Surrogate-model predictions

## α-quartz SiO2 (P3221), Ba on Si's site next to interstitial Cu
ML-predicted HSE results
remark: shallow levels aren't counted
transition level ε(2+/+) measured from the VBM: 0.56 eV